According to ML-r2SCAN with HSE06's shift, amorphous 57.3Al2O3-29.1HfO2-13.7Ta2O5 (mol%) (remark: a learned potential made the glass; this method failed a lab check) has a predicted Tauc gap of 5.12 eV.
According to ML-RPBE, the In5GaS7 (201) surface in P21/m has an adsorption energy of CO by RPBE of -0.09 eV.